Learned estimates of DFT results for real and hypothetical materials (not simulated directly).

- Fd-3m C(110) on P213 FeSi(100): ML-r2SCAN+rVV10 with HSE06 band edges VBM of C relative to FeSi -0.32 eV
- Ga<sub>9</sub>Mn<sub>5</sub>Ti<sub>5</sub>Ge<sub>10</sub> [I-42m, #121]: ML-r2SCAN enthalpy of formation -0.26 eV per atom
- YLF(101) covered by thallium(0001): ML-r2SCAN+rVV10 with HSE06 band edges electron Schottky barrier 3.47 eV
- film of crystalline MoMnC<sub>2</sub> on a-SiO<sub>2</sub>: ML-r2SCAN (remark: a learned potential made the glass; this method failed a lab check) effective metal work function 4.34 eV
- amorphous Zr<sub>0.83</sub>Si<sub>0.15</sub>Ta<sub>0.02</sub>O<sub>2.01</sub>: ML-r2SCAN+rVV10 (remark: a learned potential made the glass) density ρ 5.11 g/cm3
- Pt<sub>14</sub>Cu<sub>7</sub>Ca<sub>2</sub>O<sub>22</sub> [P-1, #2]: ML-r2SCAN estimated E<sub>g</sub> 0.00 eV
- In<sub>0.3125</sub>Al<sub>0.6875</sub>As<sub>0.6875</sub>P<sub>0.1875</sub>Sb<sub>0.125</sub>/In<sub>0.125</sub>Al<sub>0.875</sub>P heterostructure grown on InP(001): ML-HSE06 + SOC (remark: this method failed a lab check) VBM of In<sub>0.3125</sub>Al<sub>0.6875</sub>As<sub>0.6875</sub>P<sub>0.1875</sub>Sb<sub>0.125</sub> relative to In<sub>0.125</sub>Al<sub>0.875</sub>P 0.38 eV
- Co<sub>2</sub>MnSi(110) (Fm-3m) deposited on lithium cobalt oxide (10-14) (R-3m): ML-r2SCAN+rVV10 with HSE06 band edges (remark: this method failed a lab check) electron Schottky barrier 1.80 eV
- Ni<sub>4</sub>O<sub>5</sub>H<sub>2</sub> (10-12) [P-3m1, #164], from the bulk band edges: ML-HSE06 ionization energy 5.44 eV
- amorphous Si14Se40Te46: an ML model of a learned potential density ρ 4.54 g/cm3
- CrRbN<sub>2</sub>O<sub>7</sub> [P2/c, #13]: ML-r2SCAN+U effective mass of electrons 10.2 m0
- a-Al<sub>0.5</sub>Mg<sub>0.5</sub>O<sub>0.76</sub>N<sub>0.33</sub> on 3C-SiC: ML-r2SCAN with hybrid band edges (remark: a learned potential made the glass; this method failed a lab check) CBM of Al<sub>0.5</sub>Mg<sub>0.5</sub>O<sub>0.76</sub>N<sub>0.33</sub> relative to 3C-SiC 2.07 eV
- Sc3Pb [I4/mmm]: ML-r2SCAN, from the Fermi surface mean plasma energy ħω_p 2.60 eV
- Fm-3m TbAs(100) on C2/m TiO(20-1): ML-r2SCAN+rVV10 (remark: this method failed a lab check) W<sub>sep</sub> 1.48 J m⁻²
- amorphous SiBO<sub>x</sub>N<sub>y</sub> (Si:B = 66:34, O:N = 36:64): ML-r2SCAN (remark: a learned potential made the glass) dielectric constant κ (static) 6.07
- ZrRh2Al10 [Cmcm], (041) surface: ML-r2SCAN specific surface energy 1.40 J m⁻²
- Sr2GaBiSb [Pmmn], (010) surface: ML-RPBE energy of oxygen adsorption with the revised Perdew–Burke–Ernzerhof (RPBE) functional -0.58 eV
- glassy In-B-Si-O (cation ratio In:B:Si = 50:29:21): ML-r2SCAN+rVV10 (remark: a learned potential made the glass) energy of formation -2.27 eV per atom
- ordered MgTe<sub>0.75</sub>Se<sub>0.25</sub> [P-43m, #215], Al<sub>Mg</sub> defect: ML-HSE06 (remark: further charges may be stable) ε(1+/0) − E<sub>v</sub> 2.88 eV
- Ca<sub>10</sub>P<sub>6</sub>S<sub>24</sub>Te [P-3, #147]: ML-r2SCAN effective mass of electrons 2.04 m0
- ML h-BN/titanium carbide (100) interface: ML-r2SCAN+rVV10 work of adhesion W<sub>adh</sub> for rigid separation 0.40 J m⁻²
- ScNi2 on Ge(111): ML-r2SCAN interfacial energy σ -0.02 J m⁻²
- film of vanadium nitride on H-terminated diamond(100): ML-r2SCAN with HSE06 band edges (remark: this method failed a lab check) electron Schottky barrier 4.88 eV
- La(001) on Cu2O(111) (cuprite structure): ML-r2SCAN+rVV10 (remark: this method failed a lab check) W<sub>sep</sub> 3.32 J m⁻²
- NiTaC<sub>2</sub> [Amm2, #38]: ML-r2SCAN bulk modulus 280 GPa
- W3Te4Se2 [C2/c]: ML-HSE06 electronic contribution to the dielectric constant 12.6
- MoCuMg<sub>2</sub>O<sub>6</sub> [C2, #5]: ML-r2SCAN+U enthalpy of formation -2.14 eV per atom
- Pm-3n Cr3Si(110) on F-43m ZnS(110): ML-r2SCAN+rVV10 with HSE06 band edges (remark: this method failed a lab check) electron Schottky barrier 1.20 eV
- Sc<sub>2</sub>BaTe<sub>4</sub> [P2<sub>1</sub>/m, #11]: ML-r2SCAN+rVV10 estimated E<sub>g</sub> 0.67 eV
- copper(100) (Fm-3m)/tellurium trioxide (0001) (R-3c) junction: ML-r2SCAN+rVV10 (remark: this method failed a lab check) W<sub>sep</sub> 3.46 J m⁻²
- TaV<sub>6</sub>In<sub>2</sub>SiRu<sub>2</sub> [P3m1, #156]: ML-r2SCAN Drude plasma frequency 2.10 eV
- FeRh5Pd2 [I4/mmm]: ML-r2SCAN Drude plasma frequency 4.96 eV